# Estimates from a network trained on simulations (not simulated directly)

[ML-r²SCAN] BaAg2Au4 in I4/mmm: imaginary part of the interband dielectric function at 3 eV = 7.05
[ML-r²SCAN] Y24Co13Cu3Hg2Rh6 in P2/m, neutral V(Co): total magnetic moment change ΔM upon vacancy formation = 0.848 μB